Neural-network predictions for real and hypothetical materials

## orthorhombic barium yttrium oxide (BaY2O4) in Pnma, point defect Sc_Y
ML-HSE06 results
remark: further charges may be stable
transition level above valence band (+1/0): 0.48 eV

## trigonal As2Cd2Sr(10-11) slab in P-3m1
ML-r²SCAN results
ionization energy: 3.97 eV